# A fitted model's guesses (not calculations)

Q: What does an ML model of a dielectric-dependent hybrid+SOC give for the interface of NaTaO$_{3}$ with Sr$_{x}$Pb$_{1-x}$TiO$_{3}$ (x = 0.5), (001) orientation, at the in-plane lattice constant of SrTiO$_{3}$ (remark: this method failed a lab check)?
A: The CBO (Sr$_{0.5}$Pb$_{0.5}$TiO$_{3}$ − NaTaO$_{3}$) is -0.46 eV.

Task: estimate the ML model of a dielectric-dependent hybrid+SOC result for the interface of La$_{0.5}$Bi$_{0.5}$Al$_{0.25}$Sc$_{0.75}$O$_{3}$ with CaZrO$_{3}$, (001) orientation, at the in-plane lattice constant of Sr$_{0.5}$Ca$_{0.5}$TiO$_{3}$ (remark: this method failed a lab check).
Answer: CBO (CaZrO$_{3}$ − La$_{0.5}$Bi$_{0.5}$Al$_{0.25}$Sc$_{0.75}$O$_{3}$) 1.30 eV

Task: estimate the ML model of a dielectric-dependent hybrid+SOC result for the interface of La$_{0.5}$Bi$_{0.5}$Al$_{0.75}$Sc$_{0.25}$O$_{3}$ with Ba$_{0.5}$Pb$_{0.5}$Sn$_{0.25}$Ti$_{0.75}$O$_{3}$, (001) orientation, at the in-plane lattice constant of NaNbO$_{3}$ (remark: this method failed a lab check).
Answer: CBO (Ba$_{0.5}$Pb$_{0.5}$Sn$_{0.25}$Ti$_{0.75}$O$_{3}$ − La$_{0.5}$Bi$_{0.5}$Al$_{0.75}$Sc$_{0.25}$O$_{3}$) -1.13 eV

Task: estimate the ML model of a dielectric-dependent hybrid+SOC result for AgTaO3/PbSn0.25Ti0.75O3 on La0.5Y0.5Ga0.5Sc0.5O3(001) (remark: this method failed a lab check).
Answer: CBO (PbSn$_{0.25}$Ti$_{0.75}$O$_{3}$ − AgTaO$_{3}$) -0.32 eV

Task: estimate the ML model of a dielectric-dependent hybrid+SOC result for the interface of NaTaO$_{3}$ with KNb$_{x}$Sb$_{1-x}$O$_{3}$ (x = 0.5), (001) orientation, at the in-plane lattice constant of SrTiO$_{3}$ (remark: this method failed a lab check).
Answer: CBO (KNb$_{0.5}$Sb$_{0.5}$O$_{3}$ − NaTaO$_{3}$) 0.29 eV

Task: estimate the ML model of a dielectric-dependent hybrid+SOC result for the interface of SrHfO$_{3}$ with BaZr$_{x}$Sn$_{1-x}$O$_{3}$ (x = 0.75), (001) orientation, at the in-plane lattice constant of BaSn$_{0.5}$Ge$_{0.5}$O$_{3}$ (remark: this method failed a lab check).
Answer: CBO (BaZr$_{0.75}$Sn$_{0.25}$O$_{3}$ − SrHfO$_{3}$) -0.62 eV

Q: What does an ML model of a dielectric-dependent hybrid+SOC give for β-Bi0.25In0.25Ga1.5O3/β-Ga2O3 on β-Al1.25In0.25Ga0.5O3(−201) (remark: this method failed a lab check)?
A: The CBO (β-Ga$_{2}$O$_{3}$ − β-Bi$_{0.25}$In$_{0.25}$Ga$_{1.5}$O$_{3}$) is 0.14 eV.

Q: What does an ML model of a dielectric-dependent hybrid+SOC give for the interface of β-Ga$_{2}$O$_{3}$ with β-(Al$_{x}$Ga$_{1-x}$)$_{2}$O$_{3}$ (x = 0.625), (001) orientation, at the in-plane lattice constant of β-Ga$_{2}$O$_{3}$ (remark: this method failed a lab check)?
A: The CBO (β-Al$_{1.25}$Ga$_{0.75}$O$_{3}$ − β-Ga$_{2}$O$_{3}$) is 1.09 eV.

Task: estimate the ML model of a dielectric-dependent hybrid+SOC result for the interface of YGa$_{x}$Sc$_{1-x}$O$_{3}$ (x = 0.25) with Ba$_{0.5}$Pb$_{0.5}$Sn$_{0.25}$Ti$_{0.75}$O$_{3}$, (001) orientation, at the in-plane lattice constant of K$_{0.5}$Ag$_{0.5}$TaO$_{3}$ (remark: this method failed a lab check).
Answer: CBO (Ba$_{0.5}$Pb$_{0.5}$Sn$_{0.25}$Ti$_{0.75}$O$_{3}$ − YGa$_{0.25}$Sc$_{0.75}$O$_{3}$) -3.15 eV

Task: estimate the ML model of a dielectric-dependent hybrid+SOC result for the interface of PbHfO$_{3}$ with BiScO$_{3}$, (001) orientation, at the in-plane lattice constant of SrTiO$_{3}$ (remark: this method failed a lab check).
Answer: CBO (BiScO$_{3}$ − PbHfO$_{3}$) 0.48 eV

Task: estimate the ML model of a dielectric-dependent hybrid+SOC result for the SrTiO3/AgNbO3 heterojunction, (001) orientation, at the in-plane lattice constant of BiAl0.25Sc0.75O3 (remark: this method failed a lab check).
Answer: CBO (AgNbO$_{3}$ − SrTiO$_{3}$) -0.63 eV

Q: What does an ML model of a dielectric-dependent hybrid+SOC give for the interface of β-(In$_{x}$Ga$_{1-x}$)$_{2}$O$_{3}$ (x = 0.125) with β-(Al$_{x}$Ga$_{1-x}$)$_{2}$O$_{3}$ (x = 0.75), ($\bar{2}$01) orientation, at the in-plane lattice constant of β-Al$_{0.25}$Ga$_{1.75}$O$_{3}$ (remark: this method failed a lab check)?
A: The CBO (β-Al$_{1.5}$Ga$_{0.5}$O$_{3}$ − β-In$_{0.25}$Ga$_{1.75}$O$_{3}$) is 1.29 eV.